Estimated by a model fitted to DFT

With surrogate r²SCAN+rVV10, we obtain for cubic zirconium carbide (100)/hexagonal lanthanum(0001) a W_sep of 2.22 J/m^2. Calculations on Pm-3m YAg(111) on Cmcm Hf3AlN(010) with surrogate r²SCAN+rVV10 yield a W_sep of 3.06 J/m^2. Calculations on tetragonal pentamolybdenum trisilicide (110)/tetragonal cadmium tin phosphide (110) with surrogate r²SCAN+rVV10 (remark: this method failed a lab check: work of separation) yield a W_sep of 2.61 J/m^2. With surrogate r²SCAN+rVV10, we obtain for cubic Laves phase YPt₂(111)/cubic zinc sulfide (110) (remark: this method failed a lab check: work of separation) a W_sep of 1.85 J/m^2. With surrogate r²SCAN+rVV10, we obtain for tetragonal dimolybdenum boride (101)/cubic tantalum carbide (100) a W_sep of 3.45 J/m^2. With surrogate r²SCAN+rVV10, we obtain for monoclinic Ti₈Se₃(001)/α-MoB(001) a W_sep of 3.56 J/m^2. With surrogate r²SCAN+rVV10, we obtain for L21 Co₂FeAl(100)/cubic LuPd(110) a W_sep of 3.28 J/m^2. Calculations on P4/nmm ZrS(001) on Pm-3m KZnF3(110) with surrogate r²SCAN+rVV10 (remark: this method failed a lab check: work of separation) yield a W_sep of 0.76 J/m^2.